the CdSe(0001)/ZrPt3 interface was studied in ML-r2SCAN with HSE06 band edges (remark: this method failed a lab check), where its n-type Schottky barrier equals -0.25 eV.
TiZn2 on Ge(111) was studied in ML-r2SCAN with HSE06 band edges (remark: this method failed a lab check), where its n-type Schottky barrier equals 0.49 eV.
ZrW2 on GaAs(110) was studied in ML-r2SCAN with HSE06 band edges (remark: this method failed a lab check), where its n-type Schottky barrier equals 0.45 eV.
Within ML-r2SCAN with HSE06 band edges, VRh3 on AlN(10-10) (remark: this method failed a lab check) is found to have an n-type Schottky barrier of 2.97 eV.
the GaAs(001)/La2Sb interface was studied in ML-r2SCAN with HSE06 band edges (remark: this method failed a lab check), where its n-type Schottky barrier equals 0.24 eV.
Within ML-r2SCAN with HSE06 band edges, NbCr2 on AlGaN2(10-10) (remark: this method failed a lab check) is found to have an n-type Schottky barrier of 1.57 eV.
Within ML-r2SCAN with HSE06 band edges, the H-terminated diamond(110)/AgZn interface (remark: this method failed a lab check) is found to have an n-type Schottky barrier of 4.91 eV.
the AlP(110)/LaGa2 interface was studied in ML-r2SCAN with HSE06 band edges (remark: this method failed a lab check), where its n-type Schottky barrier equals 0.64 eV.
Within ML-r2SCAN with HSE06 band edges, the Ga2AsSb(110)/Ni interface (remark: this method failed a lab check) is found to have an n-type Schottky barrier of 0.12 eV.
RhSn2 on Si(001), with segregated Al was studied in ML-r2SCAN with HSE06 band edges (remark: this method failed a lab check), where its n-type Schottky barrier equals 0.64 eV.
the Si(001)/VNi2Ga interface, with segregated B was studied in ML-r2SCAN with HSE06 band edges (remark: this method failed a lab check), where its n-type Schottky barrier equals 0.49 eV.
MgIn on diamond(110) was studied in ML-r2SCAN with HSE06 band edges (remark: this method failed a lab check), where its n-type Schottky barrier equals 4.25 eV.
Within ML-r2SCAN with HSE06 band edges, the c-BN(001)/CaSi interface (remark: this method failed a lab check) is found to have an n-type Schottky barrier of 2.84 eV.
Within ML-r2SCAN with HSE06 band edges, the c-BN(110)/Zr2Ga interface (remark: this method failed a lab check) is found to have an n-type Schottky barrier of 3.21 eV.
Ni2Ga3 on InGaAs2(001) was studied in ML-r2SCAN with HSE06 band edges (remark: this method failed a lab check), where its n-type Schottky barrier equals -0.02 eV.
the ZnO(10-10)/CaPb3 interface was studied in ML-r2SCAN with HSE06 band edges (remark: this method failed a lab check), where its n-type Schottky barrier equals -0.14 eV.
Within ML-r2SCAN with HSE06 band edges, TaPt3 on GaAs(110) (remark: this method failed a lab check) is found to have an n-type Schottky barrier of 0.58 eV.
Within ML-r2SCAN with HSE06 band edges, Ta2B on 4H-SiC(0001) (remark: this method failed a lab check) is found to have an n-type Schottky barrier of 1.05 eV.
Rh3Te2 on 4H-SiC(000-1) was studied in ML-r2SCAN with HSE06 band edges (remark: this method failed a lab check), where its n-type Schottky barrier equals 1.35 eV.
the 3C-SiC(110)/YGa2 interface was studied in ML-r2SCAN with HSE06 band edges (remark: this method failed a lab check), where its n-type Schottky barrier equals 0.73 eV.
Within ML-r2SCAN with HSE06 band edges, the 4H-SiC(000-1)/PdSn interface (remark: this method failed a lab check) is found to have an n-type Schottky barrier of 1.40 eV.
Within ML-r2SCAN with HSE06 band edges, Zr2Cu on AlN(0001) (remark: this method failed a lab check) is found to have an n-type Schottky barrier of 2.87 eV.
the CdSe(10-10)/LaCu2 interface was studied in ML-r2SCAN with HSE06 band edges (remark: this method failed a lab check), where its n-type Schottky barrier equals -0.39 eV.
Within ML-r2SCAN with HSE06 band edges, the AlGaAs2(001)/Nb6C5 interface (remark: this method failed a lab check) is found to have an n-type Schottky barrier of 0.75 eV.